Estimates, from a fitted model

# ML-estimated bulk modulus B [GPa]; ML-estimated volume per atom [Å³]; ML-estimated formation energy [eV per atom]; ML-estimated coefficient of thermal conductivity [W/mK]; ML-estimated highest phonon frequency [cm-1]
Mn3AlCBr, 72 14.98 -0.39 3.55 667
Mo3Sb3Te4, 70 23.8 -0.23 3.56 281
Ni0.98Zn0.02O, 191 9.11 -1.3 21.9 448
hexagonal ordered Ba0.25Ca0.75Te (P-62c), 37.1 34.7 -1.9 2.45 188
monoclinic SiH4 (C2/c), 4.05 13.43 0.04 6.8 2411
As2Se5, 13.6 27.0 -0.08 1.33 300
CaCrAg2O5, 62 14.04 -1.6 1.18 874
Co4Os, 227 11.67 0.05 32.4 258
La2GaTe, 56 30.6 -1.3 4.85 174
YAs12Ru4, 133 17.92 -0.47 3.47 306
NdNi2S4, 88 17.48 -1.1 1.92 371
K24Si136, 83 20.1 -0.09 15.1 502
TiOsCo0.25Sb0.85Bi0.15, 165 17.74 -0.48 5.8 287
Ag7GaH2C4O12F4, 52 12.26 -1.2 0.64 2240
Rh1.96Mn0.04O3, 241 10.43 -0.9 16.1 656
Sr3LaYS6, 57 25.5 -2.4 1.08 321
VGaO4, 111 11.91 -2.3 3.86 990
SnW2, 218 17.43 0.22 18.7 246
Fe2.4Co0.6N1.1, 172 10.31 -0.14 11.7 651
Ga1.5Al0.5Te3H6O12, 41.4 11.29 -1.4 1.34 1931
orthorhombic LaCuGe2 (Cmcm), 89 20.1 -0.64 18.1 232
Mn0.52Fe0.48O, 144 10.81 -1.7 5.3 450
Co2Ti2O7, 203 9.93 -2.4 5.1 759
EuV2O6, 121 12.39 -2.8 3.45 891
Sr5Cr3SiO16, 63 14.26 -2.7 1.83 1049
Ba4PdO6, 88 17.26 -2.4 1.49 515
Sc5.7Mg0.3N5, 192 11.92 -2.0 25.3 512
CuTe4Au, 43.4 26.3 -0.09 1.34 171
Ca2Mo2N3, 135 14.47 -0.9 8.4 758
Ce0.92Pr0.08Sb, 68 33.0 -1.3 1.80 159
Al0.53Hf0.4F3.47, 97 11.83 -3.9 4.51 722
CsZrCuF7, 26.3 16.01 -3.2 1.21 686